Machine-learning estimates, not calculations

| Formula | Functional | Remark | Interfacial work of separation [J/m^2] |
|---|---|---|---|
| NaMgAs(001) (P4/nmm) with a TiRe(100) (Pm-3m) overlayer | ML-estimated r2SCAN+rVV10 | this method failed a lab check: work of separation | 1.14 |
| Pnma SrZrO3(010) on Fm-3m LiF(100) | ML-estimated r2SCAN+rVV10 | - | 1.09 |
| Cu3Au(100) (Pm-3m) with a LaS(100) (Fm-3m) overlayer | ML-estimated r2SCAN+rVV10 | - | 1.76 |
| LiPd(0001) (P-6m2) with a Ti3Se4(10-10) (P6_3/m) overlayer | ML-estimated r2SCAN+rVV10 | - | 1.69 |